Learned estimates of DFT results for materials that may not exist (not first-principles results)

At the ML-r²SCAN+U level, Mn2Al3Nb(PO4)6 in No. 146 shows an effective mass of electrons of 30 m_0.
At the ML-r²SCAN+rVV10 level, I4/mmm ZrAl3(001) on top of I-42d MgSiAs2(110) (remark: this method failed a lab check) shows a work of interfacial separation of 1.74 J m⁻².
According to ML-r²SCAN+rVV10 with HSE06 band edges, Fm-3m BaO(100) on P21/c Ni3WO6(001) has a valence band step from Ni3WO6 to BaO of 0.31 eV.
According to ML-DFT-r2SCAN, LuB2 in contact with GaAs(001) has a specific interface energy γi of 0.74 J m⁻².